{"formula": "interface between gold(111) and Sr-terminated orthorhombic perovskite-structured strontium hafnate (010)", "xc": "ML-r2SCAN+rVV10", "remark": "this method failed a lab check", "ideal work of separation [J/m²]": 0.8}